- interface between RuAl(110) and Ta2C(01−12): ML-r2SCAN+rVV10 film–substrate separation 1.98 angstrom
- interface between NiAl(110) and Pt2Si(112): ML-r2SCAN+rVV10 film–substrate separation 2.02 angstrom
- Co(0001) on KMgF3(110) (cubic perovskite structure): ML-r2SCAN+rVV10 film–substrate separation 2.04 angstrom
- Re(0001) on Si-ended V3Si(111) (A15 structure): ML-r2SCAN+rVV10 film–substrate separation 1.71 angstrom